Machine-learning estimates, not calculations

compound	space group	system	method	remark	result
Ga2O3	C2/m	Fe migration by the interstitial mechanism, β-phase, charge 0	surrogate r2SCAN	-	migration barrier 0.13 eV
zinc-blende SiGe	-	(N_i–C_Ge) defect complex, ordered alloy phase	ML-predicted HSE06	-	pair binding energy for neutral defects (energy released on pairing) 0.92 eV
C	Fd-3m	vacancy of C next to interstitial Cu	surrogate HSE06	-	pair binding energy for neutral defects (energy released on pairing) 7.04 eV
zinc-blende ZnS	F-43m, cubic	(C_i–Al_Zn) defect complex	ML-predicted HSE06	-	pair binding energy for (Al_Zn–C_i)^{+1} formed from Al_Zn^{+1} + C_i^{0} (energy released on pairing) 0.37 eV
baddeleyite (ZrO2)	-	(W_Zr–Ba_Zr) defect complex	ML-HSE06	-	pair binding energy for (Ba_Zr–W_Zr)^{+2} formed from Ba_Zr^{0} + W_Zr^{+2} (energy released on pairing) 0.26 eV
monoclinic HfO2	P21/c, monoclinic	(Y_Hf–S_O) defect complex	ML-HSE06	-	pair binding energy for neutral defects (energy released on pairing) 1.61 eV
ZnO	-	diffusion of interstitial zirconium, q = +2	ML-predicted r2SCAN	-	migration barrier 1.19 eV
2H-MoS2	P63/mmc, hexagonal	(Sc_Mo–P_S) defect complex	estimated HSE06	-	pair binding energy for (P_S–Sc_Mo)^{-1} formed from P_S^{-1} + Sc_Mo^{-1} + h⁺ (energy released on pairing) 0.14 eV
AlAs	-	(Nb_Al–B_Al) defect complex	ML-estimated HSE06	-	pair binding energy for Fermi energy at the valence band edge (energy released on pairing) 0.02 eV
zinc-blende GaP	F-43m	O on P's site next to interstitial Fe	ML-estimated HSE06	-	pair binding energy for neutral defects (energy released on pairing) 0.83 eV
GeO2	P42/mnm, tetragonal	diffusion of interstitial platinum, rutile, q = +2	ML-HSE06	-	migration barrier 1.26 eV
InGaZnO4	P2/m, monoclinic	(Y_In–La_Ga) defect complex, ordered alloy phase	estimated HSE06	shallow levels aren't counted	(+2/+1) charge transition level below the CBM 2.91 eV
4H-SiC	-	(Te_Si–Pt_C) defect complex	ML-estimated HSE06	-	pair binding energy for (Pt_C–Te_Si)^{+2} formed from Pt_C^{0} + Te_Si^{+2} (energy released on pairing) 0.92 eV
α-quartz SiO2	P3221, trigonal	(P_Si–Ge_Si) defect complex	ML-estimated HSE06	shallow levels aren't counted	(+1/-1) charge transition level below the CBM 2.26 eV
GaSb	-	(Y_Ga–C_Sb) defect complex	surrogate HSE06	-	pair binding energy for (C_Sb–Y_Ga)^{-1} formed from C_Sb^{-1} + Y_Ga^{0} (energy released on pairing) 0.46 eV
alpha-SnO	P4/nmm	Si on Sn's site next to a vacancy of O	ML-HSE06	-	pair binding energy for (Si_Sn–V_O)^{+2} formed from Si_Sn^{0} + V_O^{+2} (energy released on pairing) 0.28 eV
ZrSiO4	I41/amd, tetragonal	(Sc_Zr–Be_Si) defect complex	ML-predicted HSE06	-	pair binding energy for (Be_Si–Sc_Zr)^{0} formed from Be_Si^{+1} + Sc_Zr^{-1} (energy released on pairing) 0.79 eV
MgO	Fm-3m	Sr on Mg's site next to a vacancy of Mg	ML-predicted HSE06	shallow levels aren't counted	(+1/0) charge transition level below the CBM 6.09 eV
CdTe	F-43m	Br migration by the interstitial mechanism, zinc-blende, charge +1	estimated r2SCAN	-	migration barrier 0.6 eV
β-Si3N4	-	(N_i–Ti_Si) defect complex	ML-predicted HSE06	shallow levels aren't counted	(-2/-3) charge transition level below the CBM 1.66 eV
2H-WSe2	-	(Nb_W–C_Se) defect complex	estimated HSE06	shallow levels aren't counted	(-1/-2) charge transition level above the VBM 1.09 eV
GaN	-	(Ni_i–C_i) defect complex	ML-predicted HSE06	shallow levels aren't counted	(+1/0) charge transition level above the VBM 1.8 eV
tetragonal rutile SnO2	-	(F_O–Ba_Sn) defect complex	ML-HSE06	shallow levels aren't counted	(+2/+1) charge transition level above the VBM 0.1 eV
HfZrO4	Pc, monoclinic	(Sr_Hf–K_Hf) defect complex, ordered alloy phase	estimated HSE06	shallow levels aren't counted	(-3/-5) charge transition level above the VBM 2.16 eV
BN	F-43m, cubic	(F_i–Mg_B) defect complex	ML-predicted HSE06	-	pair binding energy for (Mg_B–F_i)^{-2} formed from Mg_B^{-1} + F_i^{-1} (energy released on pairing) 0.08 eV
Y2O3	Ia-3, cubic	diffusion of interstitial cobalt, bixbyite, q = 0	ML-r2SCAN	-	migration barrier 0.79 eV
theta-Al2O3	-	(Ti_Al–Nb_Al) defect complex	ML-predicted HSE06	-	pair binding energy for neutral defects (energy released on pairing) 0.39 eV
InP	-	(Nb_In–Cd_In) defect complex	ML-estimated HSE06	shallow levels aren't counted	(+1/0) charge transition level below the CBM 0.3 eV
CuAu-I ordered InGaAs2	-	(S_As–Ge_In) defect complex, ordered alloy phase	ML-predicted HSE06	-	pair binding energy for (Ge_In–S_As)^{0} formed from Ge_In^{+1} + S_As^{+1} + 2 e⁻ (energy released on pairing) -0.25 eV
La2O3	P-3m1, trigonal	vacancy-assisted diffusion of substitutional cadmium on lanthanum sites, hexagonal, q = -4	estimated HSE06	-	migration barrier 1.42 eV
diamond cubic Si	Fd-3m	Te on Si's site next to interstitial Fe	estimated HSE06	-	pair binding energy for Fermi energy at the valence band edge (energy released on pairing) -0.6 eV
bixbyite In2O3	Ia-3	interstitial H next to interstitial H	ML-predicted HSE06	-	pair binding energy for (H_i–H_i)^{+2} formed from H_i^{+1} + H_i^{+1} (energy released on pairing) -0.28 eV